Surrogate-model predictions

| compound | space group | system | theory | Eb for Ga_Zr (q = -1) + Sc_Hf (q = -1) ⇌ (Ga_Zr-Sc_Hf) (q = -2) (energy released on pairing) [eV] |
|---|---|---|---|---|
| HfZrO4 | Pc | Ga on Zr's site next to Sc on Hf's site, an ordered alloy | ML-predicted hybrid DFT (HSE06) | -0.07 |